These calculated values have been blurred a little, so none is exact.

The entry for Mo dissolved in Rh at 500 K records the approximate r2SCAN meta-GGA ΔE<sub>seg</sub> (deepest site) as about -0.2 eV.
For Na dissolved in Au at 400 K, approximate r2SCAN meta-GGA gives the ΔE<sub>seg</sub> (deepest site) as about -0.25 eV.
Estimated ΔE<sub>seg</sub> (deepest site) for P dissolved in Ti at 600 K (approximate r2SCAN meta-GGA): about -1.1 eV.
Here the ΔE<sub>seg</sub> (deepest site) for Mg in Co at 400 K is given by approximate r2SCAN meta-GGA as about -1.0 eV.
Entry for Ni dissolved in Au at 550 K: approximate r2SCAN meta-GGA ΔE<sub>seg</sub> (deepest site) = about -0.16 eV.
Evaluating the ΔE<sub>seg</sub> (deepest site) for W in Ni at 700 K with approximate r2SCAN meta-GGA gives about -0.29 eV.
For the ΔE<sub>seg</sub> (deepest site) of W in Au at 650 K, approximate r2SCAN meta-GGA yields -0.3 eV.
The approximate r2SCAN meta-GGA functional places the ΔE<sub>seg</sub> (deepest site) for Pt dissolved in Ru at 900 K at about -0.38 eV.
Note that the approximate r2SCAN meta-GGA ΔE<sub>seg</sub> (deepest site) for Sc dissolved in Ni at 850 K is -0.91 eV.
Within the approximate r2SCAN meta-GGA approximation, the ΔE<sub>seg</sub> (deepest site) for Br dissolved in Ir at 400 K takes the value -2.15 eV.
In the approximate r2SCAN meta-GGA description of Cr dissolved in Al at 850 K, the ΔE<sub>seg</sub> (deepest site) is -0.25 eV.
With exchange and correlation described by approximate r2SCAN meta-GGA, the ΔE<sub>seg</sub> (deepest site) for Li in Ta at 650 K is -1.31 eV.
According to approximate r2SCAN meta-GGA, the ΔE<sub>seg</sub> (deepest site) for Mn dissolved in Al at 900 K equals about -0.2 eV.
In the approximate r2SCAN meta-GGA description of F in hcp Co at 550 K, the ΔE<sub>seg</sub> (deepest site) is about -0.9 eV.
Evaluating the ΔE<sub>seg</sub> (deepest site) for Te dissolved in Ag at 800 K with approximate r2SCAN meta-GGA gives -0.7 eV.
Based on approximate r2SCAN meta-GGA, the ΔE<sub>seg</sub> (deepest site) for Ag dissolved in Au at 600 K is estimated at 0.27 eV.
For Re dissolved in Ta at 700 K, approximate r2SCAN meta-GGA gives the ΔE<sub>seg</sub> (deepest site) as 0.2 eV.
At the approximate r2SCAN meta-GGA level, the ΔE<sub>seg</sub> (deepest site) for Zn dissolved in Ru at 750 K is -0.86 eV.
